crystal & space group & method & visible light transmission (VLT) through a 10 nm film [%] \\
\hline
NiIr₃Ge₄ & Pm & ML-r2SCAN & 25.3 \\
Nb₂Ag & P6̄2m & ML-r2SCAN & 17.5 \\
Ba₂CaGe & P2₁/m & ML-r2SCAN & 34.2 \\
AlZn₁₅ & P6̄m2 & ML-r2SCAN & 7.00 \\
Mg5RhSn2 & Immm & ML-r2SCAN & 19.9 \\
Ba₂La₅Si₆I₃Br & I4mm & ML-r2SCAN+rVV10 & 43.5 \\
BiIn₃Nb₄O₁₂ & Im3̄ & ML-r2SCAN+U & 73.2 \\
Pr₂PtAuAl₄ & Amm2 & ML-r2SCAN & 21.6 \\
V₁₃Pd₃ & Amm2 & ML-r2SCAN & 17.0 \\
Ba₃Sr₂MgNb₃O₁₃ & P4̄m2 & ML-r2SCAN & 97 \\
V4TaGa5 & P4/mmm & ML-r2SCAN & 22.9 \\
CaZn3Au & Imma & ML-r2SCAN & 28.1 \\